Properties predicted by machine learning for materials that may not exist

| Crystal | Space group | System | Functional | Surface formation energy [J/m²] |
|---|---|---|---|---|
| orthorhombic FeCo<sub>2</sub>Pt<sub>2</sub> | Ama2 | (001) facet | ML-r2SCAN | 1.91 |
| TiMoCo2 | Fm-3m | (110) surface | ML-r2SCAN+rVV10 | 2.64 |
| orthorhombic Ca<sub>3</sub>TeS<sub>2</sub> | Fdd2 | (100) facet | ML-r2SCAN+rVV10 | 0.54 |
| monoclinic CaBi<sub>2</sub>ZrS<sub>6</sub> | C2/c | (10-1) facet | ML-r2SCAN+rVV10 | 0.49 |
| hexagonal La<sub>3</sub>GeN<sub>2</sub> | P6<sub>3</sub>/mmc | (0001) facet | ML-r2SCAN+rVV10 | 1.21 |
| orthorhombic PrNbO<sub>4</sub> (praseodymium orthoniobate) | Cmc2<sub>1</sub> | (010) facet | ML-r2SCAN | 0.76 |
| RbTlRe2O8 | P1 | (10-1) surface | ML-r2SCAN | 0.15 |
| GeF4 | I-43m | (110) surface | ML-r2SCAN+rVV10 | 0.09 |
| orthorhombic As<sub>13</sub>Te<sub>3</sub> | Pmma | (001) facet | ML-r2SCAN | 0.10 |
| hexagonal Li<sub>6</sub>Ta<sub>3</sub>Nb<sub>3</sub>O<sub>12</sub>(BO<sub>3</sub>)<sub>4</sub> | P-62m | (10-10) facet | ML-r2SCAN | 1.12 |
| NiZrF6 | R-3 | (0001) surface | ML-r2SCAN+rVV10 | 0.60 |
| triclinic Sr<sub>2</sub>AlS<sub>4</sub> | P-1 | (001) facet | ML-r2SCAN+rVV10 | 0.51 |